Neural-network predictions:

ML-r2SCAN gives Zn₈Po₇S in F4̄3m a binding energy of the electron polaron of 3 meV.
ML-r2SCAN+rVV10 shifted to the HSE06 gap predicts that HgPN₂S in P1̄ has an index of refraction n for 589 nm light of 2.53.
ML-r2SCAN gives TaMn₄P₂ in P4₂/mnm a real permittivity ε′ at 633 nm of 2.9.
ML-r2SCAN+rVV10 with HSE06 band edges gives a phosphorus monovacancy in MgThAsP in I2₁2₁2₁ (in the growth that favours it most) (remark: further charges may be stable) a formation energy at the VBM for charge state -1 of 3.32 eV.
ML-r2SCAN predicts that S₂Bi in I4/mmm has a cohesive energy per atom of 2.95 eV atom⁻¹.
ML-r2SCAN+rVV10 gives V₃Bi₄O₅F₁₉ in Cmcm (at 300 K) a percentage of κ_lat carried by phonon coherences of 47.1.
ML-r2SCAN gives CaSb₂O₃(PO₄)₂ in C2/c a strongest IR peak position of 992 cm-1.
ML-r2SCAN+rVV10 predicts that TaTeS in P3m1 has a CIE 1976 lightness of 65.7.